Learned estimates of DFT results (not first-principles results)

ML-r2SCAN meta-GGA predicts that Ag₆GeO₄(SO₄) (I4₁/amd, #141) has a shear modulus of 21.9 GPa. ML-r2SCAN meta-GGA predicts that Y₅ZrNb₆Cu₆Ni₂₇ (P6/mmm, #191) has a shear modulus of 81 GPa. ML-r2SCAN meta-GGA predicts that Ag₂PdO₃ (P6₃cm, #185) has a shear modulus of 20.6 GPa. ML-r2SCAN+U predicts that LaCu₃AlOsTc₂O₁₂ (Pmmm, #47) has a shear modulus of 98 GPa. ML-r2SCAN+rVV10 gives SrCaAgTe3 (Cmcm) a shear modulus of 10.6 GPa. ML-r2SCAN+rVV10 predicts that Sr₂CdIn₂CuP₁₂ (Imm2, #44) has a shear modulus of 27.4 GPa. ML-r2SCAN meta-GGA predicts that Nb₂RuPd₃ (P6₃/mmc, #194) has a shear modulus of 81 GPa. ML-r2SCAN meta-GGA gives Ho₄Ni₃Zn (Pmm2, #25) a shear modulus of 22.4 GPa. ML-r2SCAN meta-GGA gives lead(II) metavanadate (P2/m, #10) a shear modulus of 29.8 GPa. ML-r2SCAN meta-GGA predicts that SmPd₅Ge (P4/mmm, #123) has a shear modulus of 52 GPa. ML-r2SCAN meta-GGA gives Ca₆Sb₂PN (Fm3̄m, #225) a shear modulus of 41.1 GPa. ML-r2SCAN meta-GGA gives Zr₅ZnGaTe₃C₂ (R3̄m, #166) a shear modulus of 57 GPa.